# Machine-learning estimates for known or invented materials

tetragonal Mo3B2 (201)/tetragonal BaZrN2 (001) stack by ML-r2SCAN+rVV10 (remark: this method failed a lab check) => interfacial work of separation 1.2 J/m^2
Pnma SrSnO3(010) on Pm-3m HoMg(100) by ML-r2SCAN+rVV10 (remark: this method failed a lab check) => interfacial work of separation 5.0 J/m^2
tetragonal FePt (100)/orthorhombic CaSc2O4 (001) stack by ML-r2SCAN+rVV10 (remark: this method failed a lab check) => interfacial work of separation 1.7 J/m^2
monoclinic CoGe (001)/trigonal CaCd2As2 (0001) stack by ML-r2SCAN+rVV10 (remark: this method failed a lab check) => interfacial work of separation 2.0 J/m^2
Pm-3m YPt3(110) on I4/mmm TaNi2(001) by ML-r2SCAN+rVV10 (remark: this method failed a lab check) => interfacial work of separation 4.6 J/m^2
Immm RbO(011) on F-43m BP(110) by ML-r2SCAN+rVV10 (remark: this method failed a lab check) => interfacial work of separation 0.4 J/m^2
monoclinic ZrO2 (11-1)/orthorhombic MoP2 (010) stack by ML-r2SCAN+rVV10 (remark: this method failed a lab check) => interfacial work of separation 0.8 J/m^2
tetragonal MgF2 (100)/Fe2P-type Pd2Si (10-10) stack by ML-r2SCAN+rVV10 (remark: this method failed a lab check) => interfacial work of separation 0.6 J/m^2
orthorhombic CaAg (001)/tetragonal BaHfN2 (001) stack by ML-r2SCAN+rVV10 (remark: this method failed a lab check) => interfacial work of separation 0.8 J/m^2
cubic KCl (100)/orthorhombic LaOS (201) stack by ML-r2SCAN+rVV10 (remark: this method failed a lab check) => interfacial work of separation 0.4 J/m^2
cubic CoSi2 (110)/hexagonal WSe2 (0001) stack by ML-r2SCAN+rVV10 (remark: this method failed a lab check) => interfacial work of separation 0.4 J/m^2
orthorhombic Y3Ge5 (001)/hexagonal SrAg5 (0001) stack by ML-r2SCAN+rVV10 (remark: this method failed a lab check) => interfacial work of separation 1.8 J/m^2